{"formula": "Mg7Zn15In2Te24", "sg": "P1", "xc": "ML-r²SCAN", "clamped-ion permittivity ε_∞ computed with the r2SCAN functional": 7.37}
{"formula": "a-SiO2/a-HfO2 heterostructure with a ternary oxide interlayer of 50 cation% Dy and 50 cation% Tc", "xc": "ML-r²SCAN", "remark": "a learned potential made the glass; this method failed a lab check; the HfO2 is largely crystalline", "shift in threshold voltage [V]": -0.288}
{"formula": "Ca4Nb3Zn2In3O18", "sg": "Pm", "case": "missing O atom (v(O))", "xc": "ML-r²SCAN with HSE06 band edges", "remark": "further charges may be stable", "(1+/0) donor level above the valence band [eV]": 3.48}
{"formula": "Ca3CS2N6", "sg": "Pca2_1", "case": "missing N atom (v(N))", "xc": "ML-DD-RSH-CAM", "remark": "further charges may be stable", "(1+/0) donor level above the valence band [eV]": 3.56}
{"formula": "PbSn4S5", "sg": "Immm", "xc": "ML-r²SCAN+rVV10", "modulus of rigidity (G) [GPa]": 31.4}
{"formula": "RbNbO3", "sg": "R3m", "case": "interstitial Nb", "xc": "ML-r²SCAN with HSE06 band edges", "remark": "further charges may be stable", "(1+/0) donor level above the valence band [eV]": 3.49}
{"formula": "Ge2Sb2Te5(0001)/MoSi2(110) interface", "xc": "ML-r²SCAN+rVV10", "remark": "this method failed a lab check", "ideal work of separation [J/m^2]": 1.02}
{"formula": "amorphous Si0.6Tm0.4O1.8/ML WSe2 heterojunction", "xc": "ML-r²SCAN with hybrid band edges", "remark": "a learned potential made the glass; this method failed a lab check; 4f levels left out", "electron injection barrier [eV]": 1.96}